{"formula": "Ag2BeGeSe4", "sg": "I-4", "xc": "ML-r2SCAN+rVV10", "isotopically pure average lattice thermal conductivity at 300 K (r2SCAN, BTE) [W/mK]": 0.70}
{"formula": "HfAl3SnF17", "sg": "Pna2_1", "case": "temperature: 300 K", "xc": "ML-r2SCAN", "phonon thermal conductivity of the isotopically pure crystal [W/mK]": 2.28}
{"formula": "AuSiAs", "sg": "Pmn21", "xc": "ML-r2SCAN+rVV10", "isotopically pure average lattice thermal conductivity at 300 K (r2SCAN, BTE) [W/mK]": 21.4}
{"formula": "Ba2LaLi5Se6", "sg": "C2/m", "xc": "ML-r2SCAN+rVV10", "isotopically pure average lattice thermal conductivity at 300 K (r2SCAN, BTE) [W/mK]": 2.38}
{"formula": "Cd2In6Sn2AsP9", "sg": "C2", "xc": "ML-r2SCAN+rVV10", "isotopically pure average lattice thermal conductivity at 300 K (r2SCAN, BTE) [W/mK]": 21.4}
{"formula": "Sr2TlInSe5", "sg": "Cmc2_1", "xc": "ML-r2SCAN+rVV10", "isotopically pure average lattice thermal conductivity at 300 K (r2SCAN, BTE) [W/mK]": 0.74}
{"formula": "NaVO3", "sg": "P21/c", "case": "temperature: 300", "xc": "ML-r2SCAN", "isotopically pure average lattice thermal conductivity at 300 K (r2SCAN, BTE) [W/mK]": 1.22}
{"formula": "TaBO4", "sg": "I41/amd", "xc": "ML-r2SCAN", "isotopically pure average lattice thermal conductivity at 300 K (r2SCAN, BTE) [W/mK]": 44}
{"formula": "Ag3AlS3", "sg": "P21/c", "xc": "ML-r2SCAN+rVV10", "isotopically pure average lattice thermal conductivity at 300 K (r2SCAN, BTE) [W/mK]": 0.34}
{"formula": "ScNiBi", "sg": "F-43m", "case": "temperature: 300", "xc": "ML-r2SCAN+rVV10", "isotopically pure average lattice thermal conductivity at 300 K (r2SCAN, BTE) [W/mK]": 13.8}
{"formula": "YSiTe3", "sg": "P-31m", "case": "temperature: 300 K", "xc": "ML-r2SCAN+rVV10", "phonon thermal conductivity of the isotopically pure crystal [W/mK]": 3.5}
{"formula": "Ca3TeAsP", "sg": "P4/ncc", "xc": "ML-r2SCAN+rVV10", "isotopically pure average lattice thermal conductivity at 300 K (r2SCAN, BTE) [W/mK]": 2.68}
{"formula": "Li4NBr", "sg": "P4/mmm", "case": "at 300 K", "xc": "ML-r2SCAN", "phonon thermal conductivity of the isotopically pure crystal [W/mK]": 3.8}
{"formula": "Li2Fe(SeO4)2", "sg": "P2_1/c", "case": "temperature: 300 K", "xc": "ML-r2SCAN+U", "phonon thermal conductivity of the isotopically pure crystal [W/mK]": 2.22}
{"formula": "AgIn2SbTe2", "sg": "I-4m2", "case": "temperature: 300 K", "xc": "ML-r2SCAN+rVV10", "phonon thermal conductivity of the isotopically pure crystal [W/mK]": 2.19}
{"formula": "Ga2Te2Se", "sg": "P3", "case": "temperature: 300 K", "xc": "ML-r2SCAN+rVV10", "phonon thermal conductivity of the isotopically pure crystal [W/mK]": 2.97}
{"formula": "SrBaTe2", "sg": "P4/mmm", "case": "at 300 K", "xc": "ML-r2SCAN+rVV10", "phonon thermal conductivity of the isotopically pure crystal [W/mK]": 7.1}
{"formula": "Y2Ge2O7", "sg": "Cmc2_1", "case": "temperature: 300 K", "xc": "ML-r2SCAN", "phonon thermal conductivity of the isotopically pure crystal [W/mK]": 4.1}
{"formula": "Ca2PtO4", "sg": "Pbam", "case": "temperature: 300 K", "xc": "ML-r2SCAN", "phonon thermal conductivity of the isotopically pure crystal [W/mK]": 17.0}
{"formula": "ordered CsCd0.75Zn0.25In0.5Al0.5Te3", "sg": "C2/c", "case": "temperature: 300", "xc": "ML-r2SCAN", "isotopically pure average lattice thermal conductivity at 300 K (r2SCAN, BTE) [W/mK]": 0.285}
{"formula": "K3Ca3GaP4", "sg": "P6_3mc", "case": "temperature: 300 K", "xc": "ML-r2SCAN", "phonon thermal conductivity of the isotopically pure crystal [W/mK]": 1.38}
{"formula": "Sr2Bi2O5", "sg": "P2_1/c", "xc": "ML-r2SCAN", "isotopically pure average lattice thermal conductivity at 300 K (r2SCAN, BTE) [W/mK]": 1.62}
{"formula": "MgMnTe2", "sg": "R3m", "case": "at 300 K", "xc": "ML-r2SCAN+rVV10", "phonon thermal conductivity of the isotopically pure crystal [W/mK]": 10.1}
{"formula": "Na2MnCl5", "sg": "Cmcm", "case": "temperature: 300 K", "xc": "ML-r2SCAN+U+rVV10", "phonon thermal conductivity of the isotopically pure crystal [W/mK]": 0.90}
{"formula": "ordered ZnSn0.5Ge0.5Sb2", "sg": "I-4", "xc": "ML-r2SCAN+rVV10", "isotopically pure average lattice thermal conductivity at 300 K (r2SCAN, BTE) [W/mK]": 13.4}
{"formula": "Rb3Cu3P2", "sg": "R-3m", "case": "temperature: 300 K", "xc": "ML-r2SCAN+rVV10", "phonon thermal conductivity of the isotopically pure crystal [W/mK]": 0.83}
{"formula": "Cs6Ni5B2F22", "sg": "P1", "case": "temperature: 300 K", "xc": "ML-r2SCAN+U", "phonon thermal conductivity of the isotopically pure crystal [W/mK]": 0.73}
{"formula": "Pb8IBrF14", "sg": "P321", "case": "at 300 K", "xc": "ML-r2SCAN", "phonon thermal conductivity of the isotopically pure crystal [W/mK]": 0.59}
{"formula": "Zn3Sb2As4", "sg": "P2_1", "case": "temperature: 300 K", "xc": "ML-r2SCAN+rVV10", "phonon thermal conductivity of the isotopically pure crystal [W/mK]": 5.0}
{"formula": "Ni2GaSe2S", "sg": "Cc", "case": "temperature: 300 K", "xc": "ML-r2SCAN", "phonon thermal conductivity of the isotopically pure crystal [W/mK]": 4.7}
{"formula": "ScY7O12", "sg": "C2/c", "case": "temperature: 300 K", "xc": "ML-r2SCAN", "phonon thermal conductivity of the isotopically pure crystal [W/mK]": 10.0}
{"formula": "ordered MgSb0.5As0.5", "sg": "P1", "case": "temperature: 300", "xc": "ML-r2SCAN+rVV10", "isotopically pure average lattice thermal conductivity at 300 K (r2SCAN, BTE) [W/mK]": 2.47}